Values estimated by a neural network.

## S5Se6(110) surface [C2/m, No. 12]
ML-DFT (r2SCAN) results
surface energy σ: 0.06 J/m2

## NiCr2TiO6 [R3, No. 146]
ML-r2SCAN+U+rVV10 results
estimated E_gap: 2.51 eV

## Lu2Hf10Sc4N3O3 [P-3m1, No. 164]
ML-DFT (r2SCAN) results
modulus of rigidity (G): 87 GPa

## GaInO3(101) surface [C2/m, No. 12], from the bulk band edges
ML-DFT (r2SCAN) results
E_vac − E_VBM: 7.30 eV

## RbPr2(SO4)2F3 [C2/c, No. 15], T/K = 300
ML-DFT (r2SCAN) results
isotopically pure lattice thermal conductivity: 1.53 W/m·K

## film of W2B(001) on KBrO3(11-20)
ML-r2SCAN+rVV10 results
remark: this method failed a lab check
work of separation W_sep: 4.63 J/m2

## Ta8SiGeB2 [P4/mcc, No. 124]
ML-DFT (r2SCAN) results
free-carrier plasma frequency: 3.24 eV

## V4NbAl [P3m1, No. 156]
ML-DFT (r2SCAN) results
modulus of rigidity (G): 54 GPa

## Y6AuSe3S2 [C2/m]
ML-DFT (r2SCAN) results
orientation-averaged linear expansion coefficient α(300 K): 11.2 ×10⁻⁶ K⁻¹

## film of BaAgP(10-12) on La2O2Te(103)
ML-r2SCAN+rVV10 results
remark: this method failed a lab check
work of separation W_sep: 0.87 J/m2

## CaAl2 on InP(001)
ML-DFT (r2SCAN) results
interfacial energy per unit area (γ_int): -0.29 J/m2

## LaCuO2(01-12) covered by Nb3Te(111)
ML-r2SCAN+rVV10 with HSE06 band edges results
remark: this method failed a lab check
n-type SBH: 1.07 eV